InGaAs2(001) with a GdB2 overlayer / ML-r²SCAN with HSE06 band edges (remark: this method failed a lab check; 4f levels left out) / n-type barrier height: -0.28 eV
CoGa3 on InAs(110) / ML-r²SCAN with HSE06 band edges (remark: this method failed a lab check) / n-type barrier height: -0.40 eV
AlGaN2(10-10) with a C49-TiSi2 overlayer / ML-r²SCAN with HSE06 band edges (remark: this method failed a lab check) / n-type barrier height: 1.33 eV
c-BN(001) with a LaZn4 overlayer / ML-r²SCAN with HSE06 band edges (remark: this method failed a lab check) / n-type barrier height: 3.32 eV
H-terminated diamond(001) with a LuSi overlayer / ML-r²SCAN with HSE06 band edges (remark: this method failed a lab check) / n-type barrier height: 4.20 eV
SiGe(001) with an ErGa3 overlayer / ML-r²SCAN with HSE06 band edges (remark: this method failed a lab check; 4f levels left out) / n-type barrier height: 0.39 eV
Ge(110) with a ZrN overlayer / ML-r²SCAN with HSE06 band edges (remark: this method failed a lab check) / n-type barrier height: 0.66 eV
diamond(110) with a PtSb overlayer / ML-r²SCAN with HSE06 band edges (remark: this method failed a lab check) / n-type barrier height: 4.14 eV
β-Ga2O3(100) with an IrSn2 overlayer / ML-r²SCAN with HSE06 band edges (remark: this method failed a lab check) / n-type barrier height: 0.62 eV
Si(111) with a PtTe overlayer / ML-r²SCAN with HSE06 band edges (remark: this method failed a lab check) / n-type barrier height: 0.67 eV
Y5Si3 on 3C-SiC(001) / ML-r²SCAN with HSE06 band edges (remark: this method failed a lab check) / n-type barrier height: 0.39 eV
Si(110) with an ErPt2 overlayer / ML-r²SCAN with HSE06 band edges (remark: this method failed a lab check; 4f levels left out) / n-type barrier height: 0.60 eV
O-terminated diamond(110) with a MgGa2 overlayer / ML-r²SCAN with HSE06 band edges (remark: this method failed a lab check) / n-type barrier height: 3.80 eV
Si(110) with a PtSb overlayer, with segregated Sc / ML-r²SCAN with HSE06 band edges (remark: this method failed a lab check) / n-type barrier height: 0.57 eV
NiB on CdSe(0001) / ML-r²SCAN with HSE06 band edges (remark: this method failed a lab check) / n-type barrier height: -0.11 eV